Properties predicted by machine learning:

Task: estimate the ML-r2SCAN+rVV10 result for ZrN(100)/ML WSi₂N₄.
Answer: unrelaxed work of separation 0.61 J/m²

Task: estimate the ML-r2SCAN+rVV10 result for ZrSiS/ML MoSe₂.
Answer: unrelaxed work of separation 0.30 J/m²

Q: What does ML-r2SCAN+rVV10 give for 1T-TaS₂/ML ZrS₂?
A: The unrelaxed work of separation is 0.25 J/m².

Q: What does ML-r2SCAN+rVV10 give for Mo(110)/ML PbI₂?
A: The unrelaxed work of separation is 2.13 J/m².

Q: What does ML-r2SCAN+rVV10 give for Sb(0001)/ML WSSe (Se side down)?
A: The unrelaxed work of separation is 0.25 J/m².

Q: What does ML-r2SCAN+rVV10 give for NiAl(110)/ML PdS₂?
A: The unrelaxed work of separation is 1.73 J/m².

Q: What does ML-r2SCAN+rVV10 give for Mg(0001)/ML ZrSe₂?
A: The unrelaxed work of separation is 0.76 J/m².

Q: What does ML-r2SCAN+rVV10 give for Os(0001)/ML PtTe₂?
A: The unrelaxed work of separation is 1.83 J/m².

Q: What does ML-r2SCAN+rVV10 give for VSe₂/ML BiOI?
A: The unrelaxed work of separation is 0.25 J/m².

Q: What does ML-r2SCAN+rVV10 give for monolayer ZrNCl on PtTe?
A: The unrelaxed work of separation is 0.23 J/m².

Q: What does ML-r2SCAN+rVV10 give for Fe(100)/ML GaSe?
A: The unrelaxed work of separation is 1.81 J/m².

Q: What does ML-r2SCAN+rVV10 give for monolayer h-BN on Ti3C2Cl2?
A: The unrelaxed work of separation is 0.26 J/m².